# Surrogate-model predictions for materials that may not exist (not first-principles results)

BiAuSe2 [C2/m] by ML-r²SCAN+rVV10 → transverse elastic wave velocity v_t 1.160 km/s